Machine-learning estimates for materials that may not exist.

[ML-r2SCAN+rVV10] P6_3/m Nb3Te4(10-10) on top of Fm-3m Li3Sb(111): minimum interfacial distance = 2.6 Å
[ML-DFT (r2SCAN)] trigonal Ba2Ag6Ga in P-3m1: maximum Drude plasma frequency = 4.2 eV
[ML-DFT (r2SCAN)] orthorhombic BeSnAsP in I2_12_12_1, absolute temperature 300 K: lattice thermal conductivity along the c axis = 24 W/(m K)
[ML-r2SCAN+rVV10 and r2SCAN] orthorhombic Ag2SnSiS4 in Pmn2_1: integrated molar absorption coefficient of the strongest IR band = 767 km/mol
[ML-DFT (r2SCAN)] cubic ZrNiGe in F-43m: stiffness matrix element C11 = 277 GPa
[ML-revTPSS] YPdAuSi2 in I-4m2: mass density = 8.7 g/cm³
[ML-DFT (r2SCAN)] hexagonal Mn3Fe3Ni3SbP3 in P-62m: Young's modulus E = 169 GPa
[ML-r2SCAN+U] rhombohedral Rb2Ba4Mn5TeO18 in R-3m: bulk modulus divided by modulus of rigidity = 1.9
[ML-r2SCAN+rVV10] P6_3mc Ru7B3(0001) on top of Fm-3m LuS(100): contact potential Vc = 2.3 eV
[ML-r2SCAN with HSE06 band edges] tetragonal Li2InAlS4 in I-4, vacant Al site, in the growth limit that most favours this defect (remark: further charges may be stable): defect formation energy ΔHD,q (q = +2, EF = EV) = 0.5 eV
[ML-DFT (r2SCAN)] Sc20In4As12Os3Ru in Fmm2: interband ε2 at 5 eV = 10
[ML-DFT (r2SCAN)] trigonal BiAlIrO6 in P-31c, absolute temperature 300 K: four-phonon scattering as a percentage of all scattering of heat-carrying phonons = 7